# Learned estimates of DFT results for materials that may not exist (not calculations)

Al$_{14}$Ca$_{3}$O$_{24}$ (Cm), Ca$_{Al}$ by ML-r2SCAN with HSE06 band edges (remark: further charges may be stable) => transition level above valence band (0/-1) 1.61 eV
Ni$_{2}$CoFe$_{2}$Zr$_{3}$Hf$_{8}$P$_{6}$ (Pmm2), hafnium–iron anti-site defect pair, charge: 0 by ML-r²SCAN => energy to exchange two nearby atoms 2.48 eV
AlSbO$_{4}$ (aluminum antimonate) (Cmmm) by ML-PBEsol+U (remark: without LO-TO splitting) => highest zone-center phonon 802 cm-1
La$_{0.5}$Si$_{0.39}$Ta$_{0.11}$O$_{1.805}$ glass by an ML model of a learned potential => density 5.19 g/cm³
NbSe$_{2}$ contact to single-layer SnS$_{2}$ by ML-r2SCAN+rVV10 => unrelaxed work of separation 0.24 J/m²
Al$_{3}$Sc(111) on top of orthorhombic perovskite-type NaTaO$_{3}$(010) by ML-r2SCAN+rVV10 (remark: this method failed a lab check) => work of separation 0.71 J/m²
Si$_{0.56}$Sc$_{0.34}$Al$_{0.06}$Ti$_{0.04}$O$_{1.8}$ glass by an ML model of a learned potential => density 2.71 g/cm³
film of crystalline ReTi on a-HfO$_{2}$ by ML-r²SCAN (remark: a learned potential made the glass) => unrelaxed work of separation 3.91 J/m²